Properties predicted by machine learning for real and hypothetical materials (not simulated directly).

With ML-r2SCAN+rVV10, we obtain for glassy WAlOx (W:Al = 75:25) (remark: a learned potential made the glass) a formation energy E_f of -2.40 eV per atom.

With ML-r²SCAN, we obtain for Zr54Ir17 in Immm a B_0 of 131 GPa.

Calculations on the ScNiGa2–GaSb(110) interface with ML-r2SCAN with HSE06 band edges (remark: this method failed a lab check) yield a φ_Bn of 0.22 eV.

With ML-r²SCAN, we obtain for Li2Ti5O10 in I4mm a modulus of elasticity in shear of 67 GPa.

Calculations on SrGe(AsO4)2 in C2/m with ML-r²SCAN yield a valence-band hole effective mass of 2.23 m_0.

Calculations on TmLuO2(O2) in P-1 with ML-r2SCAN+rVV10 yield a conduction-band effective mass of 1.51 m_0.

Calculations on the (11-1) surface of Sr2Pt2Zn in C2/c with an ML model of the study of adsorption in HSE06 (starting from r2SCAN's structures) yield a ΔE_ads(CO) at the HSE06 level of -1.48 eV.

With ML-PBEsol, we obtain for the (010) surface of TaSi2N4 in Imm2 an electron work function of 4.81 eV.